Machine-learning estimates, not calculations

Calculations on the Ti3SiC2(0001) (P6_3/mmc)/KLaTe2(0001) (R-3m) interface with surrogate r2SCAN+rVV10 (remark: this method failed a lab check: work of separation) yield a work of interfacial separation of 0.4 J m⁻².
Calculations on the Ta(110) (Im-3m)/TiTc(100) (Pm-3m) interface with surrogate r2SCAN+rVV10 yield a work of interfacial separation of 5.4 J m⁻².
Calculations on the V3B2(100) (P4/mbm)/MoO2(101) (P4_2/mnm) interface with surrogate r2SCAN+rVV10 yield a work of interfacial separation of 3.7 J m⁻².
Calculations on the Ni3N(10-11) (P6_322)/W(100) (Im-3m) interface with surrogate r2SCAN+rVV10 yield a work of interfacial separation of 5.9 J m⁻².
Calculations on P42/mnm RuO2(101) on Pm-3m RbCaF3(100) with surrogate r2SCAN+rVV10 (remark: this method failed a lab check: work of separation) yield a work of interfacial separation of 1 J m⁻².
Calculations on P-3m1 MgBe2N2(0001) on Pbcm PbO(100) with surrogate r2SCAN+rVV10 yield a work of interfacial separation of 0.4 J m⁻².
With surrogate r2SCAN+rVV10, we obtain for the TiC(100) (Fm-3m)/BaAg5(10-10) (P6/mmm) interface a work of interfacial separation of 1.3 J m⁻².
Calculations on the Nb(110) (Im-3m)/Nb3Si2(110) (P4/mbm) interface with surrogate r2SCAN+rVV10 yield a work of interfacial separation of 4.4 J m⁻².
Calculations on the FeAl6(001) (Cmcm)/MoSi2(101) (I4/mmm) interface with surrogate r2SCAN+rVV10 yield a work of interfacial separation of 3 J m⁻².
Calculations on Fm-3m ZrN(100) on I-42d AgGaS2(110) with surrogate r2SCAN+rVV10 (remark: this method failed a lab check: work of separation) yield a work of interfacial separation of 1.4 J m⁻².
Calculations on the Co2AlSi2(01-11) (P-3m1)/TaNi2(110) (I4/mmm) interface with surrogate r2SCAN+rVV10 yield a work of interfacial separation of 3.9 J m⁻².
With surrogate r2SCAN+rVV10, we obtain for the Pd(100) (Fm-3m)/AgAuF4(110) (I4/mcm) interface (remark: this method failed a lab check: work of separation) a work of interfacial separation of 1.1 J m⁻².